Learned estimates of DFT results for possibly hypothetical materials

ML-DFT-r2SCAN gives Y6P5 (C2/m) a density of states at the Fermi level of 0.263 per eV per atom.

ML-DFT-r2SCAN predicts that W₃Rh₆Co₃Ga₄Ta₂ (P1) has a density of states at the Fermi level of 0.357 per eV per atom.

ML-DFT-r2SCAN predicts that HfAgTa₄ (P4/mcc) has a density of states at the Fermi level of 0.85 per eV per atom.

ML-DFT-r2SCAN gives SnPdCuSrSb (P4/nmm) a density of states at the Fermi level of 0.368 per eV per atom.

ML-DFT-r2SCAN predicts that LaSc6Zr (P-6m2) has a density of states at the Fermi level of 1.23 per eV per atom.

ML-DFT-r2SCAN gives CaPtSbGa (P6̄m2) a density of states at the Fermi level of 0.340 per eV per atom.

ML-r²SCAN+rVV10 gives La₂Te₃As₈Se₄ (R3̄m) a density of states at the Fermi level of 0.0362 per eV per atom.

ML-r²SCAN+rVV10 gives BiBa₄I₃ (Cmmm) a density of states at the Fermi level of 0.482 per eV per atom.

ML-DFT-r2SCAN predicts that InSc₈Re₃ (P3m1) has a density of states at the Fermi level of 0.653 per eV per atom.

ML-DFT-r2SCAN gives InPdSc₂ (P4/mmm) a density of states at the Fermi level of 0.575 per eV per atom.

ML-DFT-r2SCAN predicts that Co₉BaAs₅ (P6₃/mmc) has a density of states at the Fermi level of 0.489 per eV per atom.

ML-DFT-r2SCAN gives Ba3Ag4Si16 (Pmma) a density of states at the Fermi level of 0.207 per eV per atom.

ML-DFT-r2SCAN gives Ba2Ag5Ga5 (Amm2) a density of states at the Fermi level of 0.331 per eV per atom.

ML-DFT-r2SCAN gives BaAg₄SiAl₂ (R3̄m) a density of states at the Fermi level of 0.349 per eV per atom.

ML-DFT-r2SCAN gives Bi₂Ba₃Y₂ (C2/m) a density of states at the Fermi level of 0.484 per eV per atom.

ML-DFT-r2SCAN gives Zn₂Ni₈Nb (P6̄2m) a density of states at the Fermi level of 0.708 per eV per atom.

ML-DFT-r2SCAN gives Pd₃Se₂ (C2/c) a density of states at the Fermi level of 0.528 per eV per atom.

ML-DFT-r2SCAN predicts that RhPdNi₂Cu₆Ga₂La (P31m) has a density of states at the Fermi level of 0.472 per eV per atom.

ML-DFT-r2SCAN gives Zr2Ir3Si (R-3m) a density of states at the Fermi level of 0.508 per eV per atom.

ML-r²SCAN+rVV10 predicts that MnSrSi (P4/nmm) has a density of states at the Fermi level of 0.086 per eV per atom.

ML-DFT-r2SCAN predicts that Rh₇Mg₄P₆ (Im3̄m) has a density of states at the Fermi level of 0.280 per eV per atom.

ML-DFT-r2SCAN predicts that Au₂SnThLa₁₄Ca₂ (P6̄m2) has a density of states at the Fermi level of 1.05 per eV per atom.

ML-DFT-r2SCAN gives Nb₁₄SiGa (Cmmm) a density of states at the Fermi level of 0.96 per eV per atom.

ML-DFT-r2SCAN predicts that Co₂CuW (P4/mmm) has a density of states at the Fermi level of 0.448 per eV per atom.